Sc4AuCa (space group Cmcm, orthorhombic)
functional: ML-r2SCAN
plasmonic quality −ε1/ε2 at 633 nm: 0.21

Ir3Ti2Ca (space group P4/mmm, tetragonal)
functional: ML-r2SCAN
plasmonic quality −ε1/ε2 at 633 nm: 0.01

Mg25Mn3Ga24Si7 (space group P63/m)
functional: ML-r2SCAN
plasmonic quality −ε1/ε2 at 633 nm: 0.31

Ir12Ni8Cu2Ta33 (space group C2/m, monoclinic)
functional: ML-r2SCAN
plasmonic quality −ε1/ε2 at 633 nm: 0.04

Gd5Si4 (space group Pnma, orthorhombic)
functional: ML-r2SCAN
plasmonic quality −ε1/ε2 at 633 nm: 0.00

Ba6Pd5Au (space group P-3c1)
functional: ML-r2SCAN
plasmonic quality −ε1/ε2 at 633 nm: 0.02

MgZr2 (space group C2/c)
functional: ML-r2SCAN
plasmonic quality −ε1/ε2 at 633 nm: 0.11

PdAu7 (space group Fm-3m)
functional: ML-r2SCAN
plasmonic quality −ε1/ε2 at 633 nm: 0.99

Ti5Ru6Sb3 (space group R3m)
functional: ML-r2SCAN
plasmonic quality −ε1/ε2 at 633 nm: 0.00

Sn2Pt2Pd3 (space group C2/m, monoclinic)
functional: ML-r2SCAN
plasmonic quality −ε1/ε2 at 633 nm: 0.38

ZnPt3B (space group R-3m, rhombohedral)
functional: ML-r2SCAN
plasmonic quality −ε1/ε2 at 633 nm: 0.11

Cd4Cu (space group Cmmm, orthorhombic)
functional: ML-r2SCAN
plasmonic quality −ε1/ε2 at 633 nm: 1.34

Ga4SrLa5 (space group P4/mmm, tetragonal)
functional: ML-r2SCAN
plasmonic quality −ε1/ε2 at 633 nm: 0.28

AuSn5As4 (space group I4/mmm)
functional: ML-r2SCAN
plasmonic quality −ε1/ε2 at 633 nm: 0.72

Ba3ZnIn5Si2Pt2 (space group Pmmn, orthorhombic)
functional: ML-r2SCAN
plasmonic quality −ε1/ε2 at 633 nm: 0.08

Ga4Mg4Ba5 (space group I4/m, tetragonal)
functional: ML-r2SCAN
plasmonic quality −ε1/ε2 at 633 nm: 0.13

La6AgGe9Pd4Pt8I2 (space group Amm2, orthorhombic)
functional: ML-r2SCAN
plasmonic quality −ε1/ε2 at 633 nm: 0.03

BaBe4As3 (space group P4/mmm)
functional: ML-r2SCAN
plasmonic quality −ε1/ε2 at 633 nm: 0.02

SrPtGa3 (space group I4mm)
functional: ML-r2SCAN
plasmonic quality −ε1/ε2 at 633 nm: 0.97

V5NbTa6 (space group Immm, orthorhombic)
functional: ML-r2SCAN
plasmonic quality −ε1/ε2 at 633 nm: 0.06

In5WMg (space group P4/mmm, tetragonal)
functional: ML-r2SCAN
plasmonic quality −ε1/ε2 at 633 nm: 0.16

Sn4Te3Se3 (space group Immm)
functional: ML-r²SCAN+rVV10
plasmonic quality −ε1/ε2 at 633 nm: 0.00

Sr2Zn2GaCu11Pt2 (space group R3m)
functional: ML-r2SCAN
plasmonic quality −ε1/ε2 at 633 nm: 0.64

LaCuAu2Al2 (space group P-3m1)
functional: ML-r2SCAN
plasmonic quality −ε1/ε2 at 633 nm: 0.27